Estimated by a model fitted to DFT

Within ML-estimated r2SCAN+rVV10, a TiAl (110) [P4/mmm]/NdZn (100) [Pm-3m] stack is found to have an ideal work of separation (W_sep) of 2.6 J m⁻². Within ML-estimated r2SCAN+rVV10, Fm-3m Ni(111) on P4/mmm TlAlF4(001) (remark: this method failed a lab check: work of separation) is found to have an ideal work of separation (W_sep) of 0.61 J m⁻². a Nb2GaC (10-10) [P6_3/mmc]/YbSi2 (11-21) [P6/mmm] stack was studied in ML-estimated r2SCAN+rVV10, where its ideal work of separation (W_sep) equals 1.9 J m⁻². a RbN3 (001) [I4/mcm]/NaBr (100) [Fm-3m] stack was studied in ML-estimated r2SCAN+rVV10, where its ideal work of separation (W_sep) equals 0.16 J m⁻². Within ML-estimated r2SCAN+rVV10, a Ba2CaWO6 (001) [I4/m]/Mg2NF (001) [I4_1/amd] stack is found to have an ideal work of separation (W_sep) of 2.21 J m⁻². a MgO2H2 (0001) [P-3m1]/GaSb (111)A [F-43m] stack was studied in ML-estimated r2SCAN+rVV10, where its ideal work of separation (W_sep) equals 0.28 J m⁻². Within ML-estimated r2SCAN+rVV10, a PbZrO3 (001) [Pbam]/ZnIn2Te4 (100) [I-4] stack is found to have an ideal work of separation (W_sep) of 0.42 J m⁻². Within ML-estimated r2SCAN+rVV10, a C (0001) [P6_3/mmc]/TmTl (111) [Pm-3m] stack is found to have an ideal work of separation (W_sep) of 1.06 J m⁻². a ScPt (111) [Pm-3m]/MoO2 (10-1) [P2_1/c] stack was studied in ML-estimated r2SCAN+rVV10, where its ideal work of separation (W_sep) equals 2.37 J m⁻². Within ML-estimated r2SCAN+rVV10, P4/mbm V3B2(100) on Fm-3m Na2S(110) (remark: this method failed a lab check: work of separation) is found to have an ideal work of separation (W_sep) of 1.45 J m⁻². Pnma PrScO3(100) on Pnma CaZrO3(100) was studied in ML-estimated r2SCAN+rVV10, where its ideal work of separation (W_sep) equals 2.96 J m⁻². Within ML-estimated r2SCAN+rVV10, Ag (001) bonded to TiSi2 (111) (C54 structure) (remark: this method has passed no lab check, and failed one on pairs that react) is found to have a separation work of 1.78 J m⁻². a Fe3Si (111) [Fm-3m]/BiOI (001) [P4/nmm] stack was studied in ML-estimated r2SCAN+rVV10 (remark: this method failed a lab check: work of separation), where its ideal work of separation (W_sep) equals 0.63 J m⁻². Within ML-estimated r2SCAN+rVV10, a LaRh (010) [Cmcm]/ZnCl2 (010) [Pna2_1] stack (remark: this method failed a lab check: work of separation) is found to have an ideal work of separation (W_sep) of 1.39 J m⁻². Within ML-estimated r2SCAN+rVV10, Fm-3m LiCl(100) on R-3c NdAlO3(10-14) is found to have an ideal work of separation (W_sep) of 0.69 J m⁻². Within ML-estimated r2SCAN+rVV10, an Y2C (0001) [R-3m]/CaAgAs (10-10) [P-62m] stack (remark: this method failed a lab check: work of separation) is found to have an ideal work of separation (W_sep) of 2.29 J m⁻². a HfS3 (001) [P2_1/m]/RbBr (110) [Fm-3m] stack was studied in ML-estimated r2SCAN+rVV10, where its ideal work of separation (W_sep) equals 0.26 J m⁻². a PtGe2 (110) [Pnnm]/BaSnO3 (100) [Pm-3m] stack was studied in ML-estimated r2SCAN+rVV10 (remark: this method failed a lab check: work of separation), where its ideal work of separation (W_sep) equals 1.29 J m⁻². Within ML-estimated r2SCAN+rVV10, a ScPd3 (111) [Pm-3m]/Y3Ge4 (001) [Cmcm] stack is found to have an ideal work of separation (W_sep) of 2.58 J m⁻². a Ti3AlC2 (0001) [P6_3/mmc]/Ho (10-11) [P6_3/mmc] stack was studied in ML-estimated r2SCAN+rVV10, where its ideal work of separation (W_sep) equals 3.03 J m⁻². Fm-3m TaC(100) on Pm-3m ScRh3(110) was studied in ML-estimated r2SCAN+rVV10, where its ideal work of separation (W_sep) equals 3.42 J m⁻². Within ML-estimated r2SCAN+rVV10, a LiGa (110) [Fd-3m]/YB12 (110) [Fm-3m] stack is found to have an ideal work of separation (W_sep) of 2.47 J m⁻². Within ML-estimated r2SCAN+rVV10, Fm-3m HgF2(111) on P-3m1 MgBe2N2(0001) is found to have an ideal work of separation (W_sep) of 1.34 J m⁻². Within ML-estimated r2SCAN+rVV10, a NbN (10-10) [P-6m2]/CuBS2 (103) [I-42d] stack (remark: this method failed a lab check: work of separation) is found to have an ideal work of separation (W_sep) of 0.71 J m⁻².